A fitted model's guesses for real and hypothetical materials (not simulated directly).

According to ML-DFT (r2SCAN), a Hf₂Ti₃As₄(100) slab [P2₁/c] has a surface energy of 1.2 J/m^2. According to ML-DFT (r2SCAN), the (11-22) surface of Ba3CrS5 [P63/mcm] has a surface energy of 0.5 J/m^2. At the ML-DFT (r2SCAN) level, a Ba₄Nb₄O₁₁(211) slab [P4/mmm] shows a surface energy of 1.2 J/m^2. At the ML-DFT (r2SCAN) level, a SrCdI₄(123) slab [I4₁/a] shows a surface energy of 0.2 J/m^2.